A fitted model's guesses for materials that may not exist (not simulated directly).

amorphous Nb52Ge30Si18 oxide | ML-r2SCAN+rVV10 (remark: a learned potential made the glass) | formation energy -2.54 eV/atom
non-crystalline 61.5HfO2-31.2ZrO2-4.2Al2O3-3.1TiO2 (mol%) | ML-r2SCAN+rVV10 (remark: a learned potential made the glass) | formation energy -3.67 eV/atom